Surrogate-model predictions

Calculations on Fm-3m DyH2(110) covered by P6/mmm LaZn5(0001) with ML-predicted r2SCAN+rVV10 yield an interfacial work of separation of 1.67 J/m².
With ML-predicted r2SCAN+rVV10, we obtain for Pnma LaAsTe(001) covered by R-3m As(0001) (remark: this method failed a lab check: work of separation) an interfacial work of separation of 0.47 J/m².
With ML-predicted r2SCAN+rVV10, we obtain for Pm-3m TlBr(100) covered by Cmcm ZrSi(010) (remark: this method failed a lab check: work of separation) an interfacial work of separation of 0.43 J/m².
With ML-predicted r2SCAN+rVV10, we obtain for Pnma NiSi(001) on Pm-3m CoAl(110) an interfacial work of separation of 3.51 J/m².